# Output of a DFT surrogate for real and hypothetical materials (not first-principles results)

| formula | method | remark | work per unit area to separate the interface into two free surfaces [J m-2] |
|---|---|---|---|
| CdZnTe2(001) [zincblende (100)]/SrNbO3(100) interface, lattice match 4 | ML-r2SCAN+rVV10 | this method failed a lab check | 1.07 |
| P4/nmm BaZrN2(001) on Pn-3m Cu2O(111) | ML-r2SCAN+rVV10 | this method failed a lab check | 1.44 |
| AlP(100)/MgTi2O5(110) interface | ML-r2SCAN+rVV10 | this method failed a lab check | 1.31 |
| cubic CdS(110)/AlP(110) interface | ML-r2SCAN+rVV10 | this method failed a lab check | 1.44 |
| TaB2(10-11)/CsF(100) interface | ML-r2SCAN+rVV10 | this method failed a lab check | 0.51 |
| R-3m RbTmS2(0001) on P63/mmc Zr(0001) | ML-r2SCAN+rVV10 | this method failed a lab check | 0.30 |
| PtSe2(0001)/PdGe(111) interface | ML-r2SCAN+rVV10 | this method failed a lab check | 0.99 |
| P4/nmm BaHI(001) on P21/m TiS3(001) | ML-r2SCAN+rVV10 | this method failed a lab check | 0.23 |
| LaMg2(100)/RbLuSe2(10-14) interface | ML-r2SCAN+rVV10 | this method failed a lab check | 0.75 |
| CuSbS2(001)/As2Te3(201) interface | ML-r2SCAN+rVV10 | this method failed a lab check | 0.31 |
| Ca2Ge(100)/InP(110) interface | ML-r2SCAN+rVV10 | this method failed a lab check | 1.35 |
| I41/amd TiO2(112) on P4/nmm AgLaOS(001) | ML-r2SCAN+rVV10 | this method failed a lab check | 0.62 |